Approximate values from a learned model for materials that may not exist (not first-principles results)

Pd₆CuTe (Fm3̄m) was studied in ML-r²SCAN, where its estimated band-gap energy equals 0.00 eV.